RbZnAuS$_2$ (space group Cmme)
functional: ML-r2SCAN+rVV10
ΔE$_f$: -0.9 eV/atom

Sc3IrGa3 (space group Pnma), (101) surface
functional: ML-DFT (r2SCAN)
electron work function: 3.6 eV

LiCo (space group Cmcm)
functional: ML-DFT (r2SCAN)
elastic shear modulus: 30 GPa

Tl in Ta at 550 K
functional: ML-DFT (r2SCAN)
free energy of grain boundary segregation: -0.5 eV

Ti$_{0.45}$W$_{0.38}$Ta$_{0.17}$ amorphous alloy
functional: ML-DFT (r2SCAN)
remark: a learned potential made the glass; the modulus is about 15% above a fully relaxed glass's
Young's modulus: 126 GPa

SrTi$_3$O$_4$ (space group P-3m1)
functional: ML-r2SCAN+U
remark: without LO-TO splitting
highest phonon wavenumber at q = 0 (without LO–TO splitting): 573 cm⁻¹

Hf6Ta2SiH15 (space group P63mc)
functional: ML-DFT (r2SCAN)
ΔE$_f$: -0.4 eV/atom

Pd$_2$B (space group I4/mcm)
functional: ML-r2SCAN, quasi-harmonic to first order
average linear CTE at 300 K (r2SCAN): 11 ppm/K

amorphous Si70Ba30 oxynitride with 44% N
functional: ML-DFT (r2SCAN)
remark: a learned potential made the glass
total dielectric constant (electronic + ionic): 10

SrZn$_2$In$_2$ (space group I4/mmm)
functional: ML-DFT (r2SCAN)
ħω_p: 6.2 eV

Mn$_3$Ta$_9$O$_{16}$ (space group C2)
functional: ML-r2SCAN+U
elastic shear modulus: 90 GPa

Pbcn Mo2C(111) on Pnna GeAsSe(001)
functional: ML-r2SCAN+rVV10 with HSE06 band edges
remark: this method failed a lab check
Φ$_{Bn}$: 1.3 eV

Re3Ta on amorphous Al2O3 with 2 O/nm² between them
functional: ML-DFT (r2SCAN)
remark: a learned potential made the glass
work of separation with slabs frozen at the interface geometry: 2.4 J m-2

CsBeI3 (space group C2/m)
functional: ML-r2SCAN+rVV10
estimated electronic band gap: 4.4 eV

BaSrTi$_2$O$_6$ (100) [perovskite (110)] deposited on Ni$_2$B (211)
functional: ML-r2SCAN+rVV10
remark: this method failed a lab check
ideal work of separation: 1.7 J m-2

In$_x$Ga$_{1-x}$N (x = 0.1875)–Al$_x$Ga$_{1-x}$N (x = 0.875) heterointerface, coherently strained to (0001)-oriented Mg$_{0.25}$Zn$_{0.75}$O
functional: ML-HSE06+SOC
remark: this method failed a lab check
CBO (Al$_{0.875}$Ga$_{0.125}$N − In$_{0.1875}$Ga$_{0.8125}$N): 1.5 eV

Mn$_3$In$_{10}$Ga$_5$Co$_2$ (space group R-3m)
functional: ML-DFT (PBEsol)
bulk resistivity at room temperature: 81 micro-ohm cm

BaSn$_x$Ge$_{1-x}$O$_3$ (x = 0.5)–PbTi$_x$Ge$_{1-x}$O$_3$ (x = 0.5) heterointerface, coherently strained to (001)-oriented LaGaO$_3$
functional: an ML model of a dielectric-dependent hybrid+SOC
remark: this method failed a lab check
CBO (PbTi$_{0.5}$Ge$_{0.5}$O$_3$ − BaSn$_{0.5}$Ge$_{0.5}$O$_3$): 2.3 eV

Sc7As3Se6 (space group P4/mmm), (114) surface
functional: ML-DFT (r2SCAN)
electron work function: 4.5 eV

InP–Al$_{0.25}$Ga$_{0.75}$As$_{0.375}$Sb$_{0.625}$ heterointerface, coherently strained to (001)-oriented Cd$_{0.4375}$Mg$_{0.5625}$Te
functional: ML-HSE06+SOC
remark: this method failed a lab check
CBO (Al$_{0.25}$Ga$_{0.75}$As$_{0.375}$Sb$_{0.625}$ − InP): 0.3 eV

bilayer YPS4
functional: ML-r2SCAN+rVV10
remark: this method failed a lab check
W$_{sep}$: 0.22 J m-2

Si$_{0.46875}$Ge$_{0.5}$Sn$_{0.03125}$–Si$_{1-x}$Ge$_x$ (x = 0.0625) heterointerface, coherently strained to (001)-oriented Si$_{0.5}$Ge$_{0.5}$
functional: ML-HSE06+SOC
remark: this method failed a lab check
VBO (Si$_{0.46875}$Ge$_{0.5}$Sn$_{0.03125}$ − Si$_{0.9375}$Ge$_{0.0625}$): 0.3 eV

NiK4N5 (space group P-4m2), neutral N vacancy, N-rich
functional: ML-DFT (r2SCAN)
energy of formation: 0.8 eV

GaP0.1875Sb0.8125/GaAs0.25Sb0.75 on In0.81Al0.19As(001)
functional: ML-HSE06+SOC
remark: this method failed a lab check
CBO (GaAs$_{0.25}$Sb$_{0.75}$ − GaP$_{0.1875}$Sb$_{0.8125}$): -0.1 eV